crystal	theory	remark	E-modulus [GPa]
amorphous B84K16 oxide	ML-r2SCAN+rVV10	a learned potential made the glass	31.2
amorphous Al33Zr26Si24B17 oxide	ML-r2SCAN+rVV10	a learned potential made the glass	96